{"compound": "amorphous zirconium barium tellurium oxide (Ba/(Zr+Ba+Te) = 0.28, Te/(Zr+Ba+Te) = 0.08)", "method": "ML-r²SCAN", "remark": "a learned potential made the glass", "ε_s": 18.5}